Surrogate-model predictions

compound  theory  remark  W_sep [J m⁻²]
hexagonal NbN (10-10)/cubic NbFeSb (110) junction  estimated r2SCAN+rVV10  this method failed a lab check: work of separation  2.12
tetragonal Hf3Ge2 (111)/cubic V3Si (110) junction  estimated r2SCAN+rVV10  -  4.26
tetragonal La2BiO2 (101)/trigonal Ag2F (01-11) junction  estimated r2SCAN+rVV10  -  1.96
hexagonal Ho (0001)/rhombohedral RbErS2 (10-14) junction  estimated r2SCAN+rVV10  this method failed a lab check: work of separation  1.26